Task: estimate the ML-rev-vdW-DF2 result for LaNbO (P4/nmm).
Answer: formation energy -1.94 eV/atom

Q: What does ML-r2SCAN with hybrid band edges give for amorphous Ti0.9Er0.1O1.67N0.19 on GaN (remark: a learned potential made the glass; this method failed a lab check; 4f levels left out)?
A: The electron barrier is 0.45 eV.

Q: What does ML-DFT (r2SCAN) give for BaMgZnP2 (P2_1) (for T = 300 K)?
A: The isotopically pure lattice thermal conductivity is 2.52 W/(m K).

Task: estimate the ML model of a dielectric-dependent hybrid + SOC result for SrTiO3/La0.5Y0.5ScO3, (001) orientation, at the in-plane lattice constant of AgNbO3 (remark: this method failed a lab check).
Answer: hole barrier from the first layer into the second 0.26 eV

Q: What does ML-r2SCAN with HSE06 band edges give for N on S's site in La2Cu2O2TeS (P4mm) (remark: further charges may be stable)?
A: The transition level above valence band (0/-1) is 0.41 eV.

Task: estimate the ML-r2SCAN+rVV10 result for monolayer InSe on Os(0001).
Answer: unrelaxed work of separation 2.15 J/m²

Q: What does ML-DFT (r2SCAN) give for Fe2CoNi (P2/c)?
A: The bulk modulus is 193 GPa.

Task: estimate the ML-DFT (r2SCAN) result for the HfO2/LaNi interface (remark: a learned potential made the glass).
Answer: unrelaxed work of separation 2.89 J/m²

Q: What does ML-r2SCAN+D3 give for non-crystalline Ge32Sb6Si62 (remark: a learned potential made the glass)?
A: The predicted gap without tail states is 1.60 eV.

Q: What does ML-r2SCAN with HSE06 band edges give for ScGa on Si(110), with segregated H (remark: this method failed a lab check)?
A: The electron barrier is 0.29 eV.

Task: estimate the ML-r2SCAN+rVV10 result for amorphous Ga15Se37S48 (remark: a learned potential made the glass).
Answer: Young's modulus 16.5 GPa

Q: What does ML-r2SCAN+rVV10 give for bilayer SnO2 (remark: this method failed a lab check)?
A: The work of separation is 0.380 J/m².

Q: What does ML-DFT (r2SCAN) give for Ru solute in Ir at 700 K?
A: The free energy of segregation to grain boundaries is -0.07 eV.

Q: What does ML-r2SCAN with HSE06 band edges give for 6H-SiC(0001) contacted by MoNi3 (remark: this method failed a lab check)?
A: The electron barrier is 1.27 eV.

Q: What does ML-DFT (r2SCAN) give for a neutral oxygen vacancy (V_O) in Ba2Lu2O5 (Ima2) (O-rich chemical potentials)?
A: The formation energy is 6.13 eV.

Q: What does ML-DFT (PBEsol) give for Rh2PbSi3 (Pmmn)?
A: The resistivity at 300 K is 28.0 μΩ cm.

Task: estimate the ML-DFT (r2SCAN) result for Na2I2 (Immm).
Answer: predicted band gap 4.31 eV

Task: estimate the ML-RPBE result for the (10-14) HfTiN2 surface (R-3m).
Answer: adsorption energy of H by RPBE -0.22 eV

Task: estimate the ML-DFT (r2SCAN) result for Zn4BeO5 (R-3m) (remark: without LO-TO splitting).
Answer: highest zone-center phonon 717 cm-1

Q: What does ML-DFT (r2SCAN) give for SrTiIn3Sn2 (I4/mmm)?
A: The plasma frequency is 3.53 eV.

Task: estimate the ML-DFT (r2SCAN) result for Ta6GaBi2 (P-62m).
Answer: plasma frequency 2.54 eV

Task: estimate the ML-r2SCAN+rVV10 with HSE06 band edges result for NaI(100) [Fm-3m] with an Ar(111) [Fm-3m] overlayer.
Answer: valence offset (film less substrate) -4.91 eV

Q: What does ML-DFT (r2SCAN) give for amorphous SiO2/HfO2 with a mixed-oxide dipole layer (50% B, 50% Ta) (remark: a learned potential made the glass; this method failed a lab check; the HfO2 is largely crystalline)?
A: The threshold shift is -0.218 V.

Q: What does ML-HSE06 + SOC give for Zn0.0625Cd0.9375Se/Zn0.375Mg0.625Se, (001) orientation, at the in-plane lattice constant of InP (remark: this method failed a lab check)?
A: The electron barrier from the first layer into the second is 1.03 eV.

Task: estimate the ML-r2SCAN+rVV10 result for CdS(110) [F-43m] covered by TiW(110) [Fd-3m] [bcc (110)] (remark: this method failed a lab check).
Answer: work of separation 2.50 J/m²

Task: estimate the ML-DFT (r2SCAN) result for BaMg(TeO3)2 (Pa-3).
Answer: electronic permittivity 3.61

Task: estimate the ML-DFT (r2SCAN) result for ZrVCrMoIr7 (P2_1/m) (remark: without LO-TO splitting).
Answer: highest zone-center phonon 283 cm-1

Q: What does ML-r2SCAN+rVV10 with HSE06 band edges give for CeO2(110) [Fm-3m] with a RbLaO2(10-14) [R-3m] overlayer?
A: The valence offset (film less substrate) is 0.25 eV.

Task: estimate the ML-DFT (r2SCAN) result for Rh solute in Cu at 550 K.
Answer: free energy of segregation to grain boundaries -0.13 eV

Q: What does ML-DFT (r2SCAN) give for non-crystalline Si0.76Y0.12Zr0.12O0.093N1.232 (remark: a learned potential made the glass)?
A: The static dielectric constant is 12.4.

Q: What does ML-DFT (r2SCAN) give for Sc3ZrAs4 (P4/mmm)?
A: The shear modulus is 67 GPa.

Task: estimate the ML-DFT (r2SCAN) result for Mg6Sc14AlGaCo2 (Pm).
Answer: plasma frequency 1.47 eV